C16H28O2S2Si4 in P-1, Ga on O's site
functional: ML-r2SCAN with HSE06 band edges
remark: further charges may be stable
transition level above valence band (+1/0): 1.40 eV

TiHgNa₂O₄ in No. 121
functional: ML-r2SCAN
electronic permittivity: 3.69

1L-WSi₂N₄ supported on CoSi₂(111)
functional: ML-r2SCAN+rVV10 with HSE06 band edges
remark: this method failed a lab check
electron barrier: 1.93 eV

Bi₂Co₂Ra₄BaO₁₁ in No. 146
functional: ML-HSE06
estimated band gap: 2.84 eV

PrZn2Ag2 in I4/mmm, (112) surface
functional: ML-RPBE
adsorption energy of H by RPBE: -0.12 eV

Co₃InLi₈CsH₁₃ in No. 162, (10-10) surface plane
functional: ML-RPBE
adsorption energy of O by RPBE: 0.11 eV

Sc4Ge3 in I-43d
functional: ML-r2SCAN
bulk modulus: 87 GPa

HfTi3Sn6O20 in Cmmm
functional: ML-r2SCAN
mean electron effective mass: 1.94 m_e

BeO(10-10) on BiSe₂(100)
functional: ML-r2SCAN+rVV10 with HSE06 band edges
valence offset (film less substrate): -3.12 eV

In₀.₄₃₇₅Al₀.₅₆₂₅As₀.₇₅Sb₀.₂₅/Al₀.₁₂₅Ga₀.₈₇₅As₀.₀₆₂₅Sb₀.₉₃₇₅ interface on In₀.₈₇₅Al₀.₁₂₅As(001)
functional: ML-HSE06 + SOC
remark: this method failed a lab check
electron barrier from the first layer into the second: 0.23 eV

K2Pr6MgSi3N9Cl7 in P21/m
functional: ML-r2SCAN
remark: without LO-TO splitting
highest zone-center phonon frequency: 977 cm-1

CsHgAlSe3 in I212121, neutral Cs vacancy, Cs-rich
functional: ML-r2SCAN+rVV10
formation energy: 4.16 eV

Lu17Al6VO36 in P1, (111) surface, from the bulk band edges
functional: ML-r2SCAN
ionization energy: 4.39 eV

HfGa₂O₅ in No. 2
functional: ML-r2SCAN
electronic permittivity: 4.04

CaMgSiS4 in Pnma
functional: ML-r2SCAN+rVV10
mean linear thermal expansion at 300 K: 10.5 ppm/K

full-Heusler TiFe₂Si, As_Si
functional: ML-r2SCAN with HSE06 band edges
remark: further charges may be stable
transition level above valence band (+1/0): 1.81 eV